Estimates, from a fitted model

# ML-estimated lattice thermal conductivity [W/(m K)]; ML-estimated atomic volume [Å^3]
AgAsP2S7 (P21/c): 0.98, 22.0
PbBi0.2Sb1.8Te4: 0.68, 32.2
FeBiSb2: 1.68, 23.6